Within ML-r²SCAN+rVV10, YPtAgBi2 [P4/nmm] is found to have an interband ε2 (2 eV) of 22.
Within ML-r²SCANh, Sr3Rh(CN)3 [No. 176] is found to have a net moment of 0.00 μB/atom.
GdPdMg [No. 189] was studied in ML-r2SCAN, where its hydrostatic bulk modulus equals 75 GPa.
Within ML-r²SCAN+rVV10, Ca3Ni2Sn2P4 [No. 164] is found to have a states at Fermi level with spin-orbit coupling of 0.28 per eV per atom.
Within ML-r2SCAN, SrBe2N2 [No. 140] is found to have an electron mass (along c) of 0.4 m_e.
Within ML-r²SCANh, Y16RhGa15O48 [No. 2] is found to have a volume of 11 Å³/atom.
tetragonal ThOTe(001) covered by orthorhombic Ca2GeO4(010) was studied in ML-r²SCAN+rVV10, where its shortest distance across equals 2.8 Å.
Ga2Ti3Nb(SbO4)6 [No. 146] was studied in ML-r²SCAN+U, where its mean sound speed equals 3.8 km/s.